Surrogate-model predictions

We ran estimated r2SCAN+rVV10 on P213 PdGa(110) on P21/c Ba3As14(010) (remark: this method failed a lab check: work of separation) and found that its work of separation is 1.14 J/m².

We ran estimated r2SCAN+rVV10 on P-4m2 CdZnTe2(112) [zincblende (110)] on R-3m RbTmS2(10-14) and found that its work of separation is 0.43 J/m².

We ran estimated r2SCAN+rVV10 on the Zr₃Si(100)/LiPb(101̄1) interface and found that its work of separation is 2.22 J/m².

When the SrPd₅(112̄1)/Sr₂ZnN₂(110) interface is calculated with estimated r2SCAN+rVV10 (remark: this method failed a lab check: work of separation), the work of separation is 1.62 J/m².

When F-43m AlP(110) on C2/c LaNbO4(010) is calculated with estimated r2SCAN+rVV10, the work of separation is 0.97 J/m².

We ran estimated r2SCAN+rVV10 on the TiRe(100)/Cu₃NbS₄(100) interface (remark: this method failed a lab check: work of separation) and found that its work of separation is 2.22 J/m².

We ran estimated r2SCAN+rVV10 on the Cr(100)/YPd₃(111) interface and found that its work of separation is 2.68 J/m².

We ran estimated r2SCAN+rVV10 on the Nb₂GaC(0001)/HfTe₅(021) interface and found that its work of separation is 2.42 J/m².

When the Pd(100)/MgIn₂S₄(100) interface is calculated with estimated r2SCAN+rVV10 (remark: this method failed a lab check: work of separation), the work of separation is 2.07 J/m².

We ran estimated r2SCAN+rVV10 on the Ta₂C(101̄0)/TaN(101̄1) (P6̄m2) interface and found that its work of separation is 4.83 J/m².

We ran estimated r2SCAN+rVV10 on the Gd₂BiO₂(101)/Cr₂O₃(011̄2) interface (remark: this method failed a lab check: work of separation) and found that its work of separation is 1.86 J/m².

When Ba(110) on a Ga-terminated Ti₂GaC(0001) substrate is calculated with estimated r2SCAN+rVV10 (remark: this method has passed no lab check, and failed one on pairs that react), the work of separation is 1.87 J/m².